Surrogate-model predictions

surrogate HSE06 run on BAs (F-43m), Au migration by the interstitial mechanism, zinc-blende, charge +1 finished: migration barrier = 1.18 eV